ML estimates for real and hypothetical materials (not first-principles results).

Q: What does ML-r²SCAN0 give for Cs3F5 (Pnma, no. 62) (remark: without LO-TO splitting)?
A: The ω_max(Γ) is 415 cm^-1.

Task: estimate the ML-r²SCAN result for K5SnAs3 (P2_1/c, no. 14) (remark: without LO-TO splitting).
Answer: ω_max(Γ) 231 cm^-1

Q: What does ML-r²SCAN+D4 give for Li4W3O11 (Cc, no. 9) (remark: without LO-TO splitting)?
A: The ω_max(Γ) is 959 cm^-1.

Q: What does ML-r²SCAN give for PdInNbO6 (P4_2nm, no. 102) (remark: without LO-TO splitting)?
A: The ω_max(Γ) is 790 cm^-1.

Q: What does ML-r²SCAN give for LiSrAsO4 (P6_3, no. 173) (remark: without LO-TO splitting)?
A: The ω_max(Γ) is 891 cm^-1.

Task: estimate the ML-r²SCAN result for TaCoIr (P6_3/mmc, no. 194) (remark: without LO-TO splitting).
Answer: ω_max(Γ) 248 cm^-1

Q: What does ML-r²SCAN+U give for In2Cu3Ni4O12 (I4_1/a, no. 88) (remark: without LO-TO splitting)?
A: The ω_max(Γ) is 651 cm^-1.

Task: estimate the ML-r²SCAN result for TiIrTe (F-43m, no. 216) (remark: without LO-TO splitting).
Answer: ω_max(Γ) 207 cm^-1